Estimates, from a fitted model

Columns: ML-estimated high-frequency dielectric constant; ML-estimated thermal conductivity [W/(m K)]; ML-estimated Debye temperature θ_D [kelvin]; ML-estimated melting point [K]; ML-estimated incompressibility [GPa]
BaAl2Sc2O7: 3.5 2.90 547 2000 127
Rb3PS4: 3.4 0.85 169 990 18.0
MnBi0.09Sb1.91Te4: 30 1.14 164 880 29.6
Bi2FeS4 [#227]: 11 1.02 213 1100 45.0
Ca3Zr2O7: 3.9 3.08 591 2500 138
ZnCu2SnSe1.2S2.8: 7.8 3.02 286 1200 67
Ba2Mg2Ga12O22: 3.2 3.66 436 1800 111
K3AlSi2O7: 2.4 2.01 472 1500 65
Sr4Nb2WO12: 4.4 1.25 411 2000 115
Al3Co2O8Sm: 3.7 3.73 631 1900 190
Al0.64In0.1274Tl0.0026Fe0.23N: 5.4 10.6 660 2000 177
Er2CuO4: 5.7 6.2 373 2000 148
MnBr: 4.6 2.43 178 1000 23.1
GaB2As3: 10 70 503 1500 112
Bi(BTe2)3: 11 1.61 159 840 21.8
BaZr0.13Ti0.87O3: 5.2 2.74 416 1900 122
PCl5: 3.3 1.23 160 250 7.5
Sr0.96Ca0.04O: 3.5 5.9 428 2600 93
InSc3(BO3)4: 3.4 8.0 647 1800 169
EuHfN2: 9 8.1 417 2600 166
Cu4SiAs1.6P6.4: 14 2.38 392 1000 91
Eu0.95Ba0.05Te: 6.6 1.91 185 1900 39.2
TbGaO3: 3.9 5.7 511 2100 188
Gd2InIr2I3O15: 4.7 2.08 275 1300 91
Ge0.6Si0.4O2: 2.7 8.7 443 1400 48.4
NiBi0.8Sb1.2Se4: 17 0.81 183 940 42.6
Ca0.3Ba0.7MnO3: 5.5 2.01 439 1700 120
MnBi0.2Sb1.8Te4: 30 1.10 165 890 30.2
TbHoO3: 3.9 2.33 402 2500 155
Cd12Ga2NiHg3S19: 6.0 1.24 213 1300 58
MoAs4Se8: 12 1.38 186 770 24.5
RbPr2NCl4: 3.5 0.87 203 1100 31.2